These calculated values have been blurred a little, so none is exact

formula & space group & case & theory & remark & result \\
\hline
wurtzite GaN & P63mc & complex of a Ge_Ga substitution and Sn replacing a Ga atom & approximate HSE06 & at or just beyond a band edge in HSE06 & (+2/0) level measured from the valence band maximum 2.77 eV \\
HfZrO4 & Pc & La_Zr substitutional defect adjacent to one N atom in place of a host O atom, an ordered alloy & approximate HSE06 & La_Zr–N_O(+4) has rearranged away from the named sites; La_Zr–N_O(+4) may not be converged & (+4/+2) level measured from the valence band maximum 1.8 eV \\
m-HfO2 & - & first-neighbour pair formed by a single Cu interstitial and the Sr_Hf substitutional defect & approximate HSE06 & the host may rearrange around Sr_Hf–Cu_i(-3) & thermodynamic charge transition level (-1/-3) from the valence band 5.27 eV \\
4H-SiC & P63mc & Mg-on-Si substitution with substitutional Ge on the Si site as its nearest neighbour & approximate HSE06 & - & transition level for -1/-2 relative to the VBM 1.03 eV \\
wurtzite AlN & - & Ge replacing an Al atom next to a vacant N site & approximate HSE06 & - & (+3/+2) level measured from the valence band maximum 0.49 eV \\
α-quartz SiO2 & - & As on the Si sublattice as a nearest neighbour of the V_Si defect & approximate HSE06 & As_Si–v_Si(-1) has rearranged away from the named sites; the host may rearrange around As_Si–v_Si(-1); As_Si–v_Si(-3) may not be converged & ε(-1/-3) above the valence band maximum 4.96 eV \\